{"compound": "CaSiP2", "space_group": "P41212", "system": "silver incorporated on the silicon sublattice", "method": "an ML model of the study of a defect (r²SCAN, against HSE06's band edges)", "remark": "further charges may be stable", "defect formation energy for a midgap Fermi level, minimized over the allowed atomic chemical potentials [eV]": 2.23}
{"compound": "BiOF2", "space_group": "P-1", "system": "(211) surface", "method": "ML-r²SCAN+rVV10", "IP [eV]": 7.70}
{"compound": "NiCuC (nickel copper carbide)", "space_group": "P-3m1", "system": "(10-12) facet", "method": "an ML model of the study of adsorption in HSE06 (starting from r²SCAN+rVV10's structures)", "ΔE_ads(CO) at the HSE06 level [eV]": -1.39}
{"compound": "a-Ag–Si–Te (5 at.% Ag, 54 at.% Si and 41 at.% Te)", "method": "ML-r²SCAN with HSE06's shift", "remark": "a learned potential made the glass; this method failed a lab check", "predicted optical band gap (Tauc) [eV]": 0.76}
{"compound": "FeSb on top of ZrO2", "method": "ML-r²SCAN", "remark": "a learned potential made the glass", "work per unit area to separate the interface without relaxation [J/m2]": 0.26}
{"compound": "(130) TiCs2TeS2 surface", "space_group": "Cmcm", "method": "ML-r²SCAN+rVV10", "surface energy σ [J/m2]": 0.30}
{"compound": "VC (110) (rock salt type)/Rh (111) interface", "method": "ML-r²SCAN+rVV10", "remark": "this method failed a lab check", "interfacial cleavage energy [J/m2]": 5.19}
{"compound": "a-HfLaAlOx (Hf:La:Al = 59:30:11)", "method": "ML-r²SCAN with HSE06's shift", "remark": "a learned potential made the glass; this method failed a lab check", "predicted optical band gap (Tauc) [eV]": 5.54}
{"compound": "Li4Ca3Se5", "space_group": "Cmmm", "method": "ML-r²SCAN", "effective hole mass [m₀]": 0.88}
{"compound": "interface between Ti2AlN and GaN (10-10)", "method": "ML-r²SCAN with HSE06 band edges", "remark": "this method failed a lab check", "n-type Schottky barrier height [eV]": 0.62}
{"compound": "junction between GaAs and MgSe, coherently strained to (001)-oriented GaAs", "method": "ML-HSE06 + SOC", "remark": "this method failed a lab check", "Ev(first layer) - Ev(second layer) [eV]": 1.78}
{"compound": "a-Ge–Se (12 at.% Ge and 88 at.% Se)", "method": "ML-r²SCAN+D3", "remark": "a learned potential made the glass", "energy of formation (E_form) [eV per atom]": -0.01}